Surrogate-model predictions

surrogate r2SCAN+rVV10 predicts that TaRu(110) [P4/mmm]/AlInN₂(110) [Pmc2₁] [wurtzite (10-10)] (remark: this method failed a lab check: work of separation) has an ideal work of separation of 3.14 J/m².

surrogate r2SCAN+rVV10 predicts that Au(001) on GaPO4(01−12) (berlinite structure) (remark: this method failed a lab check: a work of adhesion's change between two substrates) has an ideal work of separation of 0.63 J/m².

surrogate r2SCAN+rVV10 predicts that P63/mmc Mg(0001) on R-3m Bi2Te2Se(0001) (remark: this method failed a lab check: work of separation) has an ideal work of separation of 0.48 J/m².

surrogate r2SCAN+rVV10 predicts that P-3m1 HfTe2(0001) on Pmn21 Cu2HgSiSe4(010) (remark: this method failed a lab check: work of separation) has an ideal work of separation of 0.3 J/m².

surrogate r2SCAN+rVV10 predicts that Fm-3m Al(111) on C2/m Sc2Si2O7(110) (remark: this method failed a lab check: work of separation) has an ideal work of separation of 0.7 J/m².

surrogate r2SCAN+rVV10 predicts that HoMg(100) [Pm-3m]/HfB₂(0001) [P6/mmm] has an ideal work of separation of 4.33 J/m².

surrogate r2SCAN+rVV10 gives RuAl(110) [Pm-3m]/YPd₃(110) [Pm-3m] an ideal work of separation of 3.87 J/m².

surrogate r2SCAN+rVV10 predicts that TbTe(100) [Fm-3m]/CuSe₂(101) [Pnnm] has an ideal work of separation of 1.32 J/m².

surrogate r2SCAN+rVV10 gives Nb₃Al₂C(100) [P4₁32]/Mo₃Al₂C(100) [P4₁32] an ideal work of separation of 5.23 J/m².

surrogate r2SCAN+rVV10 predicts that P63mc InN(0001)A on Fm-3m Tl2PtCl6(111) has an ideal work of separation of 1.29 J/m².

surrogate r2SCAN+rVV10 gives V(111) [Im-3m]/Al(100) [Fm-3m] an ideal work of separation of 3.77 J/m².

surrogate r2SCAN+rVV10 predicts that MgB₂(10-11) [P6/mmm]/NiSb₂(101) [Pnnm] has an ideal work of separation of 1.66 J/m².

surrogate r2SCAN+rVV10 gives Au(111) [Fm-3m]/IrGe₄(0001) [P3₁21] an ideal work of separation of 2.19 J/m².

surrogate r2SCAN+rVV10 gives Sr(111) on SrF2(111) (fluorite structure) (remark: this method failed a lab check: a work of adhesion's change between two substrates) an ideal work of separation of 0.49 J/m².

surrogate r2SCAN+rVV10 gives TaB(111) [Cmcm]/TaSb₂(10-1) [C2/m] an ideal work of separation of 1.94 J/m².

surrogate r2SCAN+rVV10 gives Au(110) [Fm-3m]/SrPd₂(110) [Fd-3m] an ideal work of separation of 2.5 J/m².

surrogate r2SCAN+rVV10 gives Ti₉Se₂(010) [Pbam]/YAg(110) [Pm-3m] an ideal work of separation of 1.98 J/m².

surrogate r2SCAN+rVV10 gives Y₃Ge₅(001) [Fdd2]/Pd₃Sn(100) [Pm-3m] an ideal work of separation of 3.99 J/m².

surrogate r2SCAN+rVV10 gives SrIn₂P₂(10-10) [P6₃/mmc]/CsBr(110) [Pm-3m] an ideal work of separation of 0.31 J/m².

surrogate r2SCAN+rVV10 gives Cu₃PSe₄(010) [Pmn2₁]/Cu₂MgSiSe₄(010) [Pmn2₁] an ideal work of separation of 0.69 J/m².

surrogate r2SCAN+rVV10 predicts that TaBO₄(100) [I4₁/amd]/SrH₂(011) [Pnma] has an ideal work of separation of 1.56 J/m².

surrogate r2SCAN+rVV10 predicts that TaN(10-11) [P-6m2]/MnPd(110) [P4/mmm] has an ideal work of separation of 3.7 J/m².

surrogate r2SCAN+rVV10 gives Fm-3m Co2MnSi(111) on I4/mmm Ca4Sb2O(001) (remark: this method failed a lab check: work of separation) an ideal work of separation of 1.69 J/m².

surrogate r2SCAN+rVV10 predicts that Al(100) [Fm-3m]/HgIn(10-14) [R-3m] has an ideal work of separation of 1.35 J/m².